Estimates for ideal, clean interfaces

We ran ML-r2SCAN+rVV10 on the I4/mmm In (110)/Cmcm ZrSi2 (021) interface and found that its ideal work of separation is 1.4 J/m2. We ran ML-r2SCAN+rVV10 on the Cmcm LaRh (010)/Fm-3m VN (100) interface and found that its ideal work of separation is 1.9 J/m2. We ran ML-r2SCAN+rVV10 on I41/amd Sn(110) on Immm Li2PdO2(001) (remark: this method failed a lab check: work of separation) and found that its ideal work of separation is 0.4 J/m2. We ran ML-r2SCAN+rVV10 on the Pm-3m ScPd3 (100)/P6_3/mmc PtSb (10-10) interface and found that its ideal work of separation is 2.4 J/m2. We ran ML-r2SCAN+rVV10 on the Fm-3m ErSb (100)/Pnma Ir2Si (100) interface and found that its ideal work of separation is 2.8 J/m2. When the P4_2/mnm RuO2 (101)/Im-3m Ta (111) interface is calculated with ML-r2SCAN+rVV10, the ideal work of separation is 5.5 J/m2. We ran ML-r2SCAN+rVV10 on the Cmcm ScSi (001)/Fd-3m LaNi2 (111) interface and found that its ideal work of separation is 2.1 J/m2. When the P4_2/mnm RuO2 (100)/P2_1/m TaSe3 (001) interface is calculated with ML-r2SCAN+rVV10, the ideal work of separation is 0.4 J/m2. We ran ML-r2SCAN+rVV10 on the C2/m CuAl (001)/R-3m TlSbTe2 (01-12) interface (remark: this method failed a lab check: work of separation) and found that its ideal work of separation is 1.3 J/m2. When Fd-3m YPt2(111) on P6/mmm NbB2(0001) is calculated with ML-r2SCAN+rVV10, the ideal work of separation is 5.1 J/m2. When the Pm-3m PdCu3 (100)/P4_132 Nb3Al2C (100) interface is calculated with ML-r2SCAN+rVV10, the ideal work of separation is 3.8 J/m2. We ran ML-r2SCAN+rVV10 on the P4/mcc NbTe4 (100)/Cmc2_1 Ag2GeS3 (100) interface (remark: this method failed a lab check: work of separation) and found that its ideal work of separation is 0.4 J/m2.